ML estimates for materials that may not exist.

O$_{6}$Sr$_{2}$TeZn (P2$_{1}$/c); ML-r2SCAN; effective longitudinal optical phonon frequency: 57.2 meV
Bi$_{2}$CaS$_{6}$Zr (R-3m); ML-r2SCAN; effective longitudinal optical phonon frequency: 30.2 meV
B$_{10}$O$_{17}$Sr$_{2}$ (P-1); ML-r2SCAN; effective longitudinal optical phonon frequency: 69.9 meV
B$_{2}$O$_{4}$Se$_{3}$Y$_{2}$Zn (P-1); ML-r2SCAN; effective longitudinal optical phonon frequency: 39.9 meV